Machine-learning estimates for known or invented materials

| compound | symmetry | functional | remark | result |
|---|---|---|---|---|
| Bi2 Ge1 O13 Sb4 Si1 | P1, #1 | ML-hybrid DFT (HSE06) | - | εs 15.3 |
| a-GeTeSeS (atomic ratio Ge:Te:Se:S = 28:5:47:20) | - | ML-r2SCAN+rVV10 | a learned potential made the glass | formation energy -0.18 eV per atom |
| Co1 Rh1 Sn2 Ta2 | Fmmm, #69 | ML-DFT (r2SCAN) | - | εs 38.4 |
| hexagonal CrSb(10-10) on top of cubic PbS(100) | - | ML-r2SCAN+rVV10 with HSE06 band edges | this method failed a lab check | φBn 0.12 eV |